Q: What does ML-r²SCAN give for VRh2 (space group Immm)?
A: The unscreened intraband plasma energy is 5.07 eV.

Q: What does ML-r²SCAN give for Sc2Fe2SbN3 (space group P4/mmm)?
A: The unscreened intraband plasma energy is 2.97 eV.

Q: What does ML-r²SCAN give for Sr2IrCuSn4 (space group Amm2)?
A: The unscreened intraband plasma energy is 4.22 eV.

Q: What does ML-r²SCAN give for Ti4CrGe3 (space group P-31m)?
A: The unscreened intraband plasma energy is 2.21 eV.

Q: What does ML-r²SCAN give for ScSbIn2 (space group P4/mmm)?
A: The unscreened intraband plasma energy is 6.21 eV.

Task: estimate the ML-r²SCAN result for KSrGa6Si3 (space group Pbam).
Answer: unscreened intraband plasma energy 3.27 eV

Q: What does ML-r²SCAN give for Ti2Pd2IrPtGa2 (space group P-4m2)?
A: The unscreened intraband plasma energy is 3.76 eV.

Q: What does ML-r²SCAN give for Ta8Ir (space group I4/mmm)?
A: The unscreened intraband plasma energy is 5.46 eV.

Q: What does ML-r²SCAN give for CaInSi (space group P4/nmm)?
A: The unscreened intraband plasma energy is 4.32 eV.

Task: estimate the ML-r²SCAN result for RhNi2Ga3 (space group P4/mmm).
Answer: unscreened intraband plasma energy 5.63 eV

Q: What does ML-r²SCAN give for BaPt3Cu3 (space group Pmmn)?
A: The unscreened intraband plasma energy is 3.54 eV.

Task: estimate the ML-r²SCAN result for MgCrY5 (space group P4/mmm).
Answer: unscreened intraband plasma energy 2.13 eV